Machine-learning estimates:

When Zn on the Y site in orthorhombic O6 Rh3 Y1 [P2_12_12_1] is calculated with ML-r2SCAN, against HSE06's band edges, the defect's deepest level, from the nearer band edge is 0.448 eV.

When interstitial B in AgCuAlGaTe4 [I-4] is calculated with ML-r2SCAN+rVV10, against HSE06's band edges, the defect's deepest level, from the nearer band edge is 0.59 eV.

When an In interstitial defect in monoclinic magnesium dimolybdate [P2_1/c] is calculated with ML-r2SCAN, against HSE06's band edges, the defect's deepest level, from the nearer band edge is 2.15 eV.

We ran ML-r2SCAN, against HSE06's band edges on Ga on the Ti site in tetragonal Mg7 O24 Sr1 Ti8 [I4mm] and found that its defect's deepest level, from the nearer band edge is 0.74 eV.

We ran ML-r2SCAN, against HSE06's band edges on Sb on the S site in hexagonal Cu1 S7 Si1 Y3 [P6_3] and found that its defect's deepest level, from the nearer band edge is 1.25 eV.

We ran ML-r2SCAN, against HSE06's band edges on interstitial Fe in ZrSi2O6 [C2/c] and found that its defect's deepest level, from the nearer band edge is 3.27 eV.

When Ag on Zn's site in K3NaZn12O14 [Pm] is calculated with ML-r2SCAN+rVV10, against HSE06's band edges, the defect's deepest level, from the nearer band edge is 1.16 eV.

We ran ML-r2SCAN, against HSE06's band edges on Ge on the S site in tetragonal Be1 S2 Zn1 [P-4m2] and found that its defect's deepest level, from the nearer band edge is 1.85 eV.

We ran ML-r2SCAN, against HSE06's band edges on Sn on the Tl site in monoclinic O14 Sr5 Tl6 [P2_1/c] and found that its defect's deepest level, from the nearer band edge is 0.183 eV.

We ran ML-r2SCAN+rVV10, against HSE06's band edges on a H interstitial defect in cubic lead sulphide [Fm-3m] and found that its defect's deepest level, from the nearer band edge is 0.150 eV.

When N on the O site in monoclinic Ge1 O6 Ta2 [C2/c] is calculated with ML-r2SCAN, against HSE06's band edges, the defect's deepest level, from the nearer band edge is 0.93 eV.

When P on the Te site in tetragonal ordered Cd0.75Zn0.25Te [I-42m] is calculated with ML-r2SCAN+rVV10, against HSE06's band edges, the defect's deepest level, from the nearer band edge is 0.261 eV.